# Values estimated by a neural network for possibly hypothetical materials

Calculations on monoclinic LiLaO2 (lithium lanthanum oxide) (P21/c) with ML-r²SCAN yield an energy separation between the two lowest conduction bands of 0.12 eV.
Calculations on orthorhombic intermetallic Sc6Ti5Al (Cmmm) with ML-r²SCAN yield a 650 nm reflectance of 53.7 %.
Calculations on Ta3Al7Zn2Ga7 (C2) with ML-r²SCAN yield a lightness (L*) of 80.7.
Calculations on rhombohedral intermetallic VPd2Al4 (R-3m) with ML-r²SCAN yield a fractional change in magnetic moment per fractional change in volume of 1.11.
With ML-r2SCAN+rVV10, we obtain for rhombohedral In28Te5Se35 (R32) a vib. free energy (1000 K) of -491 meV per atom.
Calculations on tetragonal ZrPt5Si (zirconium platinum silicide) (P4/mmm) with ML-r²SCAN yield an Im ε_inter at ħω = 0.75 eV of 9.2.
With ML-r2SCAN+rVV10 and r2SCAN, we obtain for Cs3RbAg2As2 (Pm) a polaron-renormalized electron effective mass of 0.48 mₑ.
With ML-r²SCAN, we obtain for triclinic Ba16Zr32Ga21Ge8Rh3 (P-1) an Im ε_inter at ħω = 3 eV of 12.9.
With ML-r2SCAN with spin–orbit coupling, we obtain for PbGa2UCl8 (P2/m) a hole-band spin splitting of 0.00 meV.
Calculations on orthorhombic BaCa3Ge2 (barium calcium germanide) (Pmc21) with ML-r²SCAN yield a r2SCAN band gap without spin-orbit coupling of 0.54 eV.
Calculations on tetragonal AgAlGeTe4 (I-4) with ML-r2SCAN+rVV10 yield a maximum phonon frequency of 326 cm⁻¹.
With ML-r2SCAN+U, we obtain for monoclinic Ca2YMoO6 (calcium yttrium molybdenum oxide) (C2/m) a predicted band-gap deformation potential dE_g/d ln V of 0.80 eV.
Calculations on tetragonal intermetallic TiV2Zr5 (I4/mmm) with ML-r²SCAN yield a lowest Drude plasma frequency of 3.02 eV.
Calculations on hexagonal Ta2Si6NiGe2 (P-6m2) with ML-r²SCAN yield a predicted Eg^SOC of 0.00 eV.
Calculations on tetragonal intermetallic Ti18In3Pd5Au10 (P4mm) with ML-r²SCAN yield a product of bulk resistivity and mean free path (ρ0λ) along the optimal axis of 13.9 ×10⁻¹⁶ Ω m².
Calculations on orthorhombic BaY2NiO5 (barium yttrium nickel oxide) (Immm) with ML-r2SCAN+U yield a mean-field transition temperature TMF of 188 K.
Calculations on amorphous Si-C-B-N (36 at.% C, 17 at.% B and 3 at.% N, balance Si, 2.765 g/cm3) with ML-r2SCAN+rVV10 (remark: a learned potential made the glass; the potential biases the coordination) yield an average number of nearest neighbors per atom of 3.9.
Calculations on monoclinic Ni3Sn4(100) on a rhombohedral PdCoO2(0001) substrate with ML-r2SCAN+rVV10 yield a minimum interfacial distance of 2.39 angstrom.
Calculations on hexagonal FeHf2B6 (iron hafnium boride) (P6/mmm) with ML-r²SCAN yield a Young's modulus of 495 GPa.
Calculations on Cd2MgS3 (Imm2) with ML-GW (G₀W₀@r2SCAN) yield a predicted Eg^SOC of 3.28 eV.
With ML-r2SCAN+rVV10, we obtain for tetragonal intermetallic Ba2MgAuBi4 (I-4m2) an Im ε_inter at ħω = 1.5 eV of 5.35.
Calculations on a substitutional lead impurity at the bismuth site (Pb_Bi) in trigonal BiGaTeO6 (P312) (growth conditions giving the lowest defect formation energy) with ML-r2SCAN with HSE06 band edges (remark: further charges may be stable) yield a formation energy at the VBM for charge state -1 of 1.97 eV.
With ML-r²SCAN, we obtain for cubic intermetallic ScLi5 (F-43m) an unscreened Drude plasma energy of 3.27 eV.
With ML-r2SCAN+rVV10, we obtain for rhombohedral ZnCo(SCN)4 (R3m) a max. atomic moment of 2.35 μ_B.
Calculations on monoclinic LaCuTeSe (P21/c) (T = 300 K) with ML-r2SCAN+rVV10 yield a median mean free path of heat carriers of 25.2 nm.
With ML-r²SCAN, we obtain for tetragonal intermetallic MnAl11Ag12Au4 (I4/mmm) a density of 8.78 g cm⁻³.
Calculations on triclinic ZnMnO3 (zinc manganese oxide) (P-1) with ML-r2SCAN+U yield a predicted hydrostatic deformation potential of the lowest direct gap (dE/d ln V) of -2.74 eV.
Calculations on cubic NaEuRhH6 (sodium europium rhodium hydride) (F-43m) with ML-r²SCAN yield a predicted Eg^SOC of 0.00 eV.
Calculations on monoclinic SrTbAgS3 (strontium terbium silver sulfide) (C2/m) with ML-r2SCAN+rVV10 yield an elastic stiffness C13 of 46 GPa.
Calculations on tetragonal Mg5Co2Te2 (magnesium cobalt telluride) (P4/m) with ML-r2SCAN+rVV10 yield a density of 4.37 g cm⁻³.
With ML-r²SCAN, we obtain for hexagonal Li3ZrTi2C4N4 (P63/mmc) an elastic stiffness C44 of 46.1 GPa.
With ML-r2SCAN+rVV10 shifted to the HSE06 gap, we obtain for C15H16ClNO4 (P21) an absorption threshold for vertical transitions at α = 1 μm⁻¹ of 4.53 eV.